## RaThO3 [Pnma]
ML-r²SCAN+U results
K0: 114 GPa

## Sr2CaGe3F18 [P-6m2]
ML-r2SCAN results
K0: 55 GPa

## Li10Ni7Co3O20 [C2/m]
ML-r²SCAN+U results
K0: 138 GPa

## SrLaTaVO6 [Pc]
ML-r²SCAN+U results
K0: 161 GPa

## LiPtV4 [F-43m]
ML-r2SCAN results
K0: 168 GPa

## Sc4TaFe3SBr [R3m]
ML-r2SCAN results
K0: 85 GPa

## Li2Sr [Cmcm]
ML-r2SCAN results
K0: 13 GPa

## MnAu2S2 [R-3m]
ML-r2SCAN results
K0: 83 GPa

## CrAg4Pt4 [I4/mmm]
ML-r2SCAN results
K0: 165 GPa

## Mg2Al2InAg5Se10 [I-4]
ML-r²SCAN+rVV10 results
K0: 55 GPa

## Zr2Ni3In [Pmma]
ML-r2SCAN results
K0: 142 GPa

## LaPdAl3 [I4mm]
ML-r2SCAN results
K0: 91 GPa

## Ta3Ni11Ge4 [P6_3/mmc]
ML-r2SCAN results
K0: 221 GPa

## LiInTeS [I2_12_12_1]
ML-r²SCAN+rVV10 results
K0: 33 GPa

## RaNi2P4 [Fddd]
ML-r2SCAN results
K0: 96 GPa

## Cs2NaNi3IrTe6 [R-3m]
ML-r²SCAN+rVV10 results
K0: 38 GPa